ordered SnGa<sub>0.5</sub>Al<sub>0.5</sub>SeS in C2 was studied in ML-r2SCAN meta-GGA, where its highest polar LO phonon frequency equals 443 1/cm.
Within ML-r2SCAN+rVV10 and r2SCAN, Ca<sub>4</sub>CdTe<sub>5</sub> in R-3m is found to have a highest polar LO phonon frequency of 226 1/cm.
Tl2PbCu(CO2)6 in Fmmm was studied in ML-r2SCAN and HSE06, where its highest polar LO phonon frequency equals 1707 1/cm.
Within ML-r2SCAN meta-GGA, AlF<sub>5</sub>K<sub>2</sub> in Cmcm is found to have a highest polar LO phonon frequency of 724 1/cm.